Machine-learning estimates, not calculations

| formula | symmetry | case | theory | result |
|---|---|---|---|---|
| 3C-SiC | - | N_C–V_C complex in charge state -2 | estimated r2SCAN | long-range migration barrier 3.74 eV |
| monoclinic HfO2 | P21/c | complex of K replacing a Hf atom and a Na_i interstitial | ML-predicted HSE06 | fixed-charge binding energy (q = -2) 1.05 eV |